Formula	Symmetry	System	Theory	Remark	Result
R-3m Bi(0001) on Cmc21 Si2N2O(100)	-	-	ML-r2SCAN+rVV10 with HSE06 band edges	this method failed a lab check	electron barrier 3.38 eV
C16H17IO3	#2	-	ML-r2SCAN+rVV10	-	hole mass 9.4 m_e
a-Si0.42La0.42Ta0.16O1.87	-	-	an ML model of a learned potential	-	density 5.10 g/cm³
interface between Ni(001) and SnO2(110) (rutile type)	-	-	ML-r2SCAN+rVV10 with HSE06 band edges	-	electron barrier -0.09 eV
YMgAuO3	#166	magnesium diffusing interstitially, ion charge: 2, path: the easiest	ML-r2SCAN on a learned potential's paths	-	migration barrier 0.93 eV
Ca3Ga3Ge	#12	-	ML-r²SCAN	-	estimated band gap 0.00 eV
interface between Pt(111) and ZrSi(111) (FeB type)	-	-	ML-r2SCAN+rVV10	this method failed a lab check	work of separation 4.59 J/m²
In3GaSb4	#215	Ga–In antisite pair, charge: 0	ML-r2SCAN+rVV10	-	energy to exchange two nearby atoms -0.10 eV